Estimates, from a fitted model

Table. ML-estimated formation enthalpy [eV/atom].
K2Zn4WS8 | -1.01
Zr0.9Co0.1O1.9091 | -3.58
TiCoF6 | -3.09
O3Te4 | -0.70
Ag0.95Cu0.05Cl (Fm-3m) | -0.66
AlH12Br3O6 | -1.21
GaO2Rb | -2.14
Mn2TeO5 | -1.74
CsO3 | -0.68
Cs8GeO6 (Pmn21) | -1.56
MgSO | -1.87
InPt | -0.55
LuBr3 | -2.12
Zr5F3 | -2.03
CeTbO3 | -3.86
Co(SbS2)2 | -0.36
Li16.42Si3.5Se0.5 | -0.32
ZnAs2F12 | -2.30
H3AsO3 | -1.10
NiN3 | 0.50
CrFeO4 | -1.72
PrSeI | -1.99
Al23Tm6 | -0.34
YPb5 | -0.29
La2N2O2 | -2.41
Rb1.87K0.13TeBr6 | -1.16
NaB2 | -0.06
CuCo | 0.07
Ti2VCu | -0.08
Ca3As2 | -1.28
EuIn6Si2B10 | -0.10
CaTl2 | -0.36